Estimates for ideal, clean interfaces

film of PtTe (0001) [R-3m] on Y2BiO2 (101) [I4/mmm]
functional: ML-estimated r2SCAN+rVV10
work of interfacial separation: 0.89 J m⁻²

film of NiB (111) [Cmcm] on NbPd3 (001) [I4/mmm]
functional: ML-estimated r2SCAN+rVV10
work of interfacial separation: 4.04 J m⁻²

film of PdCu3 (100) [Pm-3m] on ZrW2 (110) [Fd-3m]
functional: ML-estimated r2SCAN+rVV10
work of interfacial separation: 4.34 J m⁻²

film of LaPb3 (100) [Pm-3m] on Ca2V2O7 (101) [P-1]
functional: ML-estimated r2SCAN+rVV10
remark: this method failed a lab check: work of separation
work of interfacial separation: 0.97 J m⁻²